Estimates for ideal, clean interfaces

compound & functional & remark & work of separation [J/m2] \\
\hline
Pd(001)/β-silicon nitride-structured Si3N4(10−10) interface & ML-predicted r2SCAN+rVV10 & this method failed its lab check & 2.6 \\
orthorhombic AlO2H(100)/tetragonal KInTe2(110) & ML-predicted r2SCAN+rVV10 & - & 0.4 \\
hexagonal Hf2S(10-12)/orthorhombic Ir2Si(001) & ML-predicted r2SCAN+rVV10 & - & 5 \\
orthorhombic CoGe2(110)/TaN(10-11) (P-6m2) & ML-predicted r2SCAN+rVV10 & - & 3.8 \\
A15 Nb3Te(100)/trigonal Ge2Sb2Te5(0001) & ML-predicted r2SCAN+rVV10 & this method failed a lab check: work of separation & 2.1 \\
stannite-type Cu2CdSnTe4(101)/zircon-type ZrSiO4(100) & ML-predicted r2SCAN+rVV10 & - & 0.4 \\
fcc Cu(100)/orthorhombic Pb2OClF(010) & ML-predicted r2SCAN+rVV10 & this method failed a lab check: work of separation & 0.6 \\
pyrochlore Bi2Ir2O7(110)/cubic AcH2(110) & ML-predicted r2SCAN+rVV10 & - & 3.6 \\
Ag(111) on Ti-ended CaTiO3(010) (orthorhombic perovskite structure) & ML-predicted r2SCAN+rVV10 & this method failed a lab check: a work of adhesion's change between two substrates & 0.8 \\
hexagonal ZrNi3(0001)/cubic HfRu(110) & ML-predicted r2SCAN+rVV10 & - & 4.4 \\
P42/mnm CrO2(110) on Fm-3m ThN(111) & ML-predicted r2SCAN+rVV10 & - & 4.4 \\
cubic BeSe(100)/pyroxene-type BiGaO3(100) & ML-predicted r2SCAN+rVV10 & - & 1.6 \\
tetragonal ScVO4(100)/cubic CaF2(111) & ML-predicted r2SCAN+rVV10 & - & 0.8 \\
tetragonal CuGaSe2(110)/cubic K2O(110) & ML-predicted r2SCAN+rVV10 & - & 1.3 \\
orthorhombic Y3Ge5(001)/tetragonal LaOF(001) & ML-predicted r2SCAN+rVV10 & this method failed a lab check: work of separation & 1.3 \\
trigonal Ge2As2Te5(0001)/cubic ZrO2(111) & ML-predicted r2SCAN+rVV10 & - & 0.3 \\
orthorhombic PdGe(011)/tetragonal Mo2N(001) & ML-predicted r2SCAN+rVV10 & - & 2.5 \\
Fdd2 Sr3P4(010) on Pbam PbZrO3(011) & ML-predicted r2SCAN+rVV10 & - & 1.2 \\
tetragonal TaAs(101)/orthorhombic PtGe2(110) & ML-predicted r2SCAN+rVV10 & - & 1.8 \\
orthorhombic Na3AgO2(110)/orthorhombic BaMgF4(010) & ML-predicted r2SCAN+rVV10 & - & 0.7 \\
hexagonal Hf(10-10)/tetragonal Ni3P(110) & ML-predicted r2SCAN+rVV10 & - & 4 \\
orthorhombic CaAg(001)/trigonal MgI2(0001) & ML-predicted r2SCAN+rVV10 & this method failed a lab check: work of separation & 0.3 \\
Al3Sc(111) on MoSi2(110) (molybdenum disilicide structure) & ML-predicted r2SCAN+rVV10 & this method has passed no lab check, and failed one on pairs that react & 2.8 \\
α-Th(100)/ζ-Fe2N-type W2C(111) & ML-predicted r2SCAN+rVV10 & - & 3.9 \\
P63mc AlN(0001)A on P-3m1 TiS2(0001) & ML-predicted r2SCAN+rVV10 & - & 1.5 \\
cubic BaO(100)/trigonal Si3N4(10-10) & ML-predicted r2SCAN+rVV10 & - & 2.6 \\
cubic Sr3SnO(100)/orthorhombic InS(100) & ML-predicted r2SCAN+rVV10 & this method failed a lab check: work of separation & 1.5 \\
P21/c Ca3WO6(001) on Pa-3 RuS2(100) & ML-predicted r2SCAN+rVV10 & - & 1.1 \\
tetragonal Cu2HgGeS4(001)/tetragonal AlInP2(100) [zincblende (110)] & ML-predicted r2SCAN+rVV10 & - & 0.6 \\
Bi(0001) on Ca-ended CaSnO3(010) (orthorhombic perovskite structure) & ML-predicted r2SCAN+rVV10 & this method failed a lab check: a work of adhesion's change between two substrates & 0.4 \\
Fmmm Cs2P3(001) on Pnma TcP3(100) & ML-predicted r2SCAN+rVV10 & - & 0.4 \\
orthorhombic Ir3Si4(100)/tetragonal ZrH2(101) & ML-predicted r2SCAN+rVV10 & - & 3.2 \\